Learned estimates of DFT results (not first-principles results)

When Ga2Ta3MgF19 [Cmmm] is calculated with ML-r²SCAN+rVV10, the gap slope with pressure is -225 meV/GPa. When Pb2AlTl11O22 [Amm2] is calculated with ML-r²SCAN+U, the gap slope with pressure is 21 meV/GPa. We ran ML-DFT (r2SCAN) on HLa2VO6 [P-1] and found that its gap slope with pressure is -35 meV/GPa. We ran ML-r²SCAN+U on TeCa2NiO6 [R3] and found that its gap slope with pressure is 35 meV/GPa. We ran ML-DFT (r2SCAN) on AgLaO2 [R-3m] and found that its gap slope with pressure is 13 meV/GPa. When C17H22N2O2 [P1] is calculated with ML-r²SCAN+rVV10, the gap slope with pressure is -75 meV/GPa. When Sr4OSe3 [Pmm2] is calculated with ML-r²SCAN+rVV10, the gap slope with pressure is -33 meV/GPa. We ran ML-DFT (r2SCAN) on Sr10O26Se6 [P-3] and found that its gap slope with pressure is 0 meV/GPa. When MgMnV2O6 [C2/c] is calculated with ML-r²SCAN+U, the gap slope with pressure is -13 meV/GPa. When In2CrSb3O12 [Cmc21] is calculated with ML-r²SCAN+U, the gap slope with pressure is 29 meV/GPa. When SeO [P212121] is calculated with ML-DFT (r2SCAN), the gap slope with pressure is -135 meV/GPa. When AgPrS2 [I41md] is calculated with ML-DFT (r2SCAN) (remark: 4f levels left out), the gap slope with pressure is -5 meV/GPa. We ran ML-DFT (r2SCAN) on VKTeO5 [P21/c] and found that its gap slope with pressure is -24 meV/GPa. When Cu3LuHg2O6 [P4/mmm] is calculated with ML-DFT (r2SCAN), the gap slope with pressure is 16 meV/GPa. When TiLaNaS4 [P4/nmm] is calculated with ML-DFT (r2SCAN), the gap slope with pressure is -17 meV/GPa. When ZnSr2BaO4 [Cmcm] is calculated with ML-DFT (r2SCAN), the gap slope with pressure is 40 meV/GPa.